Estimated by a model fitted to DFT

1. V$_3$Sb(111) on Al$_5$C$_3$N(0001): estimated r2SCAN+rVV10 (remark: this method failed a lab check: work of separation) work of separation 2.62 J/m²
2. Fm-3m DyH2(111) on P-6m2 TaN(11-20): estimated r2SCAN+rVV10 work of separation 2.49 J/m²
3. YPt$_2$(111) on WSi$_2$(001): estimated r2SCAN+rVV10 work of separation 3.8 J/m²
4. WB$_2$(10$\bar{1}$2) on MnF$_2$(101): estimated r2SCAN+rVV10 (remark: this method failed a lab check: work of separation) work of separation 1.43 J/m²
5. P-6m2 ZrTe(10-10) on R-3 BiI3(0001): estimated r2SCAN+rVV10 (remark: this method failed a lab check: work of separation) work of separation 0.26 J/m²
6. I4/mmm In(101) on P63/m PrBr3(10-10): estimated r2SCAN+rVV10 (remark: this method failed a lab check: work of separation) work of separation 0.23 J/m²
7. SrMg(110) on Tc(0001): estimated r2SCAN+rVV10 work of separation 2.4 J/m²
8. NdCd(100) on cubic TaN(100): estimated r2SCAN+rVV10 work of separation 2 J/m²
9. SrO-ended cubic perovskite-type SrTiO$_3$(001) covered by Pb(111): estimated r2SCAN+rVV10 (remark: this method failed a lab check: a work of adhesion's change between two substrates) work of separation 0.47 J/m²
10. Ag(111) on Cu$_3$Au(111): estimated r2SCAN+rVV10 work of separation 2.44 J/m²
11. PtCoO$_2$(01$\bar{1}$2) on VH$_2$(110): estimated r2SCAN+rVV10 work of separation 2.91 J/m²
12. ZnGa$_2$O$_4$(110) on BeS(110): estimated r2SCAN+rVV10 work of separation 1.41 J/m²
13. Sn(110) on PtGe(011): estimated r2SCAN+rVV10 work of separation 1.54 J/m²
14. Sr$_2$Sn(100) on AlGaN$_2$(100) [wurtzite (11-20)]: estimated r2SCAN+rVV10 work of separation 1.25 J/m²
15. Im-3m W(100) on Fm-3m SrTe(100): estimated r2SCAN+rVV10 (remark: this method failed a lab check: work of separation) work of separation 1.37 J/m²
16. Ru$_5$Si$_3$(110) on SnTe(110): estimated r2SCAN+rVV10 (remark: this method failed a lab check: work of separation) work of separation 2.28 J/m²
17. ZrTe(10$\bar{1}$0) on Mo$_3$Ge(110): estimated r2SCAN+rVV10 work of separation 2.24 J/m²
18. Pd$_2$Si(0001) on cubic GaN(111)B: estimated r2SCAN+rVV10 (remark: this method failed a lab check: work of separation) work of separation 3.05 J/m²
19. HoHg(110) on RbCl(110): estimated r2SCAN+rVV10 (remark: this method failed a lab check: work of separation) work of separation 0.62 J/m²
20. Mo$_2$N(001) on AgBr(100): estimated r2SCAN+rVV10 (remark: this method failed a lab check: work of separation) work of separation 1.36 J/m²
21. P21/c Ca3WO6(10-1) on F-43m GaAs(110): estimated r2SCAN+rVV10 work of separation 1.23 J/m²
22. AlO$_2$H(100) on Pb$_2$O$_3$(10$\bar{1}$): estimated r2SCAN+rVV10 work of separation 0.76 J/m²
23. ZrMo$_2$(111) on Re(0001): estimated r2SCAN+rVV10 work of separation 5.78 J/m²
24. I41/amd YSi2(001) on Pm-3m SmRh(100): estimated r2SCAN+rVV10 work of separation 4.15 J/m²